Rough figures, taken from calculations and perturbed at random.

For O as an interstitial at the interface of Si0.5Ge0.5 on Si(001) (1.69×10¹⁴ per cm²) (remark: the alloy is an ordered stand-in), we find the approximate HSE06 hybrid DFT segregation energy (from the interior of Si) to be about -0.13 eV.
Estimated segregation energy (from the interior of Al0.25Ga0.75As) for a substitutional Sc impurity (Al or Ga site) at the Al0.25Ga0.75As/GaAs(001) interface (sheet concentration of 0.78×10¹⁴ atoms/cm²) (approximate r2SCAN meta-GGA): about -0.05 eV.
The approximate HSE06 hybrid DFT number for the segregation energy (from the interior of Si0.75Ge0.25) of the Si/Si0.75Ge0.25(001) heterostructure with C replacing an interfacial Ge or Si atom (sheet concentration of 1.66×10¹⁴ atoms/cm²) (remark: the alloy is an ordered stand-in) is about -0.04 eV.
With the approximate r2SCAN meta-GGA functional, the segregation energy (from the interior of Si0.5Ge0.5) for Cu as an interstitial at the interface of Si0.5Ge0.5 on Ge(001) (0.78×10¹⁴ per cm²) (remark: another sort of site lies lower; the alloy is an ordered stand-in) works out to -0.02 eV.
The approximate r2SCAN meta-GGA result for the segregation energy (from the interior of GaAs) of a substitutional Zn impurity (Al or Ga site) at the Al0.25Ga0.75As/GaAs(001) interface (sheet concentration of 0.78×10¹⁴ atoms/cm²) is -0.04 eV.
Result for interfacial Br_i in Si0.75Ge0.25/Si(110) (sheet concentration of 0.6×10¹⁴ atoms/cm²) (remark: another sort of site lies lower; the alloy is an ordered stand-in), approximate r2SCAN meta-GGA level, segregation energy (from the interior of Si): -0.14 eV.
We report the approximate r2SCAN meta-GGA segregation energy (from the interior of InP) for N in place of As or P at the interface of In0.5Al0.5As on InP(001) (1.43×10¹⁴ per cm²) as about -0.36 eV.
The segregation energy (from the interior of Si0.5Ge0.5) that approximate HSE06 hybrid DFT assigns to selenium replacing germanium or silicon at the interface of Si0.5Ge0.5 grown on (001)-oriented germanium (sheet concentration of 1.55×10¹⁴ atoms/cm²) (remark: the alloy is an ordered stand-in) is about 0.03 eV.
[approximate r2SCAN meta-GGA] The segregation energy (from the interior of Al0.25Ga0.75N) for As in place of N at the interface of Al0.25Ga0.75N on GaN(0001) (2.85×10¹⁴ per cm²) is about -0.3 eV.
Applied to Ge in place of Al or Ga at the interface of Al0.25Ga0.75N on GaN(0001) (2.85×10¹⁴ per cm²), approximate r2SCAN meta-GGA gives the segregation energy (from the interior of Al0.25Ga0.75N) as -0.08 eV.
Approximate r2SCAN meta-GGA puts the segregation energy (from the interior of Ge) for arsenic replacing germanium or silicon at the interface of Si0.5Ge0.5 grown on (001)-oriented germanium (sheet concentration of 0.78×10¹⁴ atoms/cm²) (remark: the alloy is an ordered stand-in) at about -0.05 eV.
According to approximate r2SCAN meta-GGA, the segregation energy (from the interior of GaAs) for Al0.25Ga0.75As on GaAs(001) with H incorporated interstitially at the interface (sheet concentration of 1.56×10¹⁴ atoms/cm²) equals -0.11 eV.
The segregation energy (from the interior of GaN) obtained with approximate HSE06 hybrid DFT for In0.25Ga0.75N on GaN(0001) with Cl incorporated interstitially at the interface (sheet concentration of 2.85×10¹⁴ atoms/cm²) is -1.07 eV.
Using approximate r2SCAN meta-GGA, we find that the segregation energy (from the interior of Si0.75Ge0.25) for Pb in place of Ge or Si at the interface of Si0.75Ge0.25 on Si(110) (0.6×10¹⁴ per cm²) (remark: the alloy is an ordered stand-in) is -0.06 eV.
For interfacial Cl_i in GaAs/Ge(110) (sheet concentration of 1.46×10¹⁴ atoms/cm²), approximate r2SCAN meta-GGA gives the segregation energy (from the interior of Ge) as about -0.4 eV.
